These calculated values have been blurred a little, so none is exact

{"formula": "ferroelectric orthorhombic hafnium(IV) oxide", "case": "Ta_Hf-Si_Hf complex", "xc": "approximate HSE", "binding energy (energy cost of separating the pair) for Si_Hf^{+} + Ta_Hf^{+} ⇌ (Si_Hf–Ta_Hf)^{2+} [eV]": 0.26}
{"formula": "4H-carborundum", "case": "V_C-Cl_C complex", "xc": "approximate HSE", "remark": "Cl_C–v_C(-1) has rearranged away from the named sites", "binding energy (energy cost of separating the pair) for Cl_C^{0} + V_C^{-} ⇌ (Cl_C–V_C)^{-} [eV]": 3.24}
{"formula": "corundum (aluminum(III) oxide)", "case": "H_i-V_Al complex", "xc": "approximate HSE", "(-/2-) level relative to the valence band maximum [eV]": 1.4}